Dy3MnCrS7 [No. 173] was studied in ML-r2SCAN and HSE06, where its static dielectric constant ε0 equals 17.6.